Machine-learning estimates, not calculations

Crystal	Functional	Remark	Ideal work of separation [J/m2]
Pnnm PtGe2(101) on Fm-3m Mg2Ge(110)	ML-predicted r²SCAN+rVV10	this method failed a lab check: work of separation	1.81
P$\bar{6}$m2 MoP(0001)/P$\bar{6}$2m Pd$_{2}$Si(11$\bar{2}$1) interface	ML-predicted r²SCAN+rVV10	-	4.02
Pmmn RuB2(110) on I-42d CuGaSe2(110)	ML-predicted r²SCAN+rVV10	this method failed a lab check: work of separation	1.61
Pnma TiSi(001) on Cmcm ScGe(010)	ML-predicted r²SCAN+rVV10	-	2.19
P63/m Nb3Te4(10-10) on P63/mmc NiSb(10-10)	ML-predicted r²SCAN+rVV10	-	0.98
P6$_{3}$/mmc Ru$_{2}$B$_{3}$(10$\bar{1}$2)/Pm$\bar{3}$m PrCd(100) interface	ML-predicted r²SCAN+rVV10	-	3.57
Hf(0001)–OsO$_{2}$(110) interface	ML-predicted r²SCAN+rVV10	this method has passed no lab check, and failed one on pairs that react	5.16
TiN(001) on Ta-ended TaN(10−11) (tungsten carbide structure)	ML-predicted r²SCAN+rVV10	this method has passed no lab check, and failed one on pairs that react	2.73